Estimates, from a fitted model

ML-estimated lattice parameter a [Å]
Tm₂HfZrS₇ [Fd3̄m] 10.66
KIW6Cl18 [P63/m] 10.93
Ho₃GaN [Pm3̄m] 4.661
Nb0.08PdSeV0.92 [P213] 6.55
ErZnAsS [P4/nmm] 4.111
La₃Co₄Sn₁₂.₁In₀.₉ [Pm3̄n] 9.66
KSb₂Au₄ [I4̄c2] 7.05
LiZr₂As₃O₁₂ [R3̄c] 8.80
DyZnAsS [P4/nmm] 4.098
Rb₃BiSe₃ [P2₁3] 10.64
ScAgS₀.₄Se₀.₆O [P4/nmm] 3.872
Sc₀.₅₅Al₀.₄₅N [Fm3̄m] 3.848
La₂IrO₅ [P4/n] 7.70
YLiTe₂ [P4̄2₁m] 4.822
Zn₂NF [I4₁/amd] 4.862
CeMn₀.₆₉Al₁.₃₁ [Fd3̄m] 9.66
Li₂WCl₆ [Fm3̄m] 7.90
RbBr₂ [I4₁/a] 8.31
CaRu₄As₁₂ [Im3̄] 8.48
Hf₃Mn₄Si₂ [P6̄2m] 6.62
Ti₂PbN [P6₃/mmc] 3.235
Pt4Ge [Pm-3m] 4.182
PrGa₂Rh₃ [P6/mmm] 5.720
Mn₅AsIn₂ [I4/mcm] 5.926